# A fitted model's guesses for possibly hypothetical materials (not simulated directly)

With ML-r²SCAN+rVV10 with HSE06 band edges, we obtain for In4Te3(010) with a Ca4As2O(001) overlayer a valence band offset ΔEv (positive if lower in the substrate) of -0.45 eV.
Calculations on tetragonal HfO2(100) with an Ar(100) overlayer with ML-r²SCAN+rVV10 with HSE06 band edges yield a valence band offset ΔEv (positive if lower in the substrate) of -4.32 eV.
Calculations on CuGaO2(01-12) with a Ga2AsP(100) [zincblende (110)] overlayer with ML-r²SCAN+rVV10 with HSE06 band edges yield a valence band offset ΔEv (positive if lower in the substrate) of 0.79 eV.
Calculations on F-43m ZnS(110) on Pmc21 ScAlP2(110) [wurtzite (10-10)], fit 3 with ML-r²SCAN+rVV10 with HSE06 band edges yield a valence band offset ΔEv (positive if lower in the substrate) of -0.74 eV.
Calculations on Ca4Al6O13(100) with a Cu3VSe4(110) overlayer, coincidence cell 2 with ML-r²SCAN+rVV10 with HSE06 band edges yield a valence band offset ΔEv (positive if lower in the substrate) of 2.41 eV.
Calculations on CdTe(110) with a KMgF3(100) overlayer with ML-r²SCAN+rVV10 with HSE06 band edges yield a valence band offset ΔEv (positive if lower in the substrate) of -4.34 eV.
Calculations on 4H SiC(11-20) with a Na2PtO2(001) overlayer with ML-r²SCAN+rVV10 with HSE06 band edges yield a valence band offset ΔEv (positive if lower in the substrate) of -0.88 eV.
Calculations on SrV2O6(101) with a Ba4As2O(001) overlayer, coincidence cell 2 with ML-r²SCAN+rVV10 with HSE06 band edges yield a valence band offset ΔEv (positive if lower in the substrate) of 3.67 eV.